Estimates, from a fitted model

Columns: ML-estimated formation enthalpy [eV/atom]; ML-estimated thermal conductivity κ [W m⁻¹ K⁻¹]; ML-estimated highest phonon frequency [cm⁻¹]; ML-estimated linear coefficient of thermal expansion [10⁻⁶/K]; ML-estimated modulus of elasticity [GPa]
Br6Cs2Re: -1.3 0.56 230 35.5 16.5
ClCoO: -1.0 6.2 720 16.8 60
Co2CaGa: -0.26 15.3 310 15.7 103
BrErO (P4/nmm): -3.3 3.56 520 17.1 68
Ba2HfO4 (Cmmm): -3.5 2.58 580 10.0 153
Eu2Lu2O6Sr: -3.5 2.37 550 10.3 157
CaFe2O10Si3: -2.7 4.60 1100 7.1 163
RbBr3: -1.1 0.451 240 49.6 11.1